Approximate values from a learned model (not simulated directly)

Formula & Symmetry & System & Functional & Remark & Result \\
\hline
Ba4TiZn3BN7 & Cmc21 & - & ML-DFT-r2SCAN & - & effective hole mass 1.66 m_e \\
LiCoSbS$_3$O$_3$ & Pmm2 & - & ML-r2SCAN+U & without LO-TO splitting & highest phonon wavenumber at q = 0 (without LO–TO splitting) 773 cm^-1 \\
Mn in Ag at 400 K & - & - & ML-DFT-r2SCAN & - & segregation free energy at grain boundaries (ΔF$_{seg}$) -0.02 eV \\
MgCdO2 & P4/mmm & - & ML-r2SCANh & - & high-frequency dielectric constant 4.11 \\
LiMg8Au6 & R-3 & (0001) surface & ML-DFT-r2SCAN & - & E$_{surf}$ 0.82 J m⁻² \\
W$_3$B$_4$ & Immm & (001) surface plane & ML-DFT-r2SCAN & - & E$_{vac}$ − E$_F$ 4.42 eV \\
Cu$_3$NbSe$_2$Te$_2$ & Cmm2 & $\mathrm{H_{i}}$ defect & ML-r2SCAN with HSE06 band edges & further charges may be stable & (0/+) defect level above the top of the valence band 0.71 eV \\
Hf2Ni2GaBi & I-42d & - & ML-HSEsol & - & static dielectric constant 23.5 \\
Al(NH3)3F3 & P21/c & - & ML-r2SCAN+rVV10 & - & electron effective mass 0.53 m_e \\
TlGeS$_2$ & P2$_1$/c & (010) surface plane & ML-r2SCAN+rVV10 & - & IP 5.15 eV \\
barite-type potassium perchlorate & - & - & ML-DFT-r2SCAN & - & electron effective mass 0.61 m_e \\
AgAlSe2 & I-42d & Mg on Al's site & ML-r2SCAN+rVV10 with HSE06 band edges & further charges may be stable & (-/0) defect level above the top of the valence band 0.18 eV \\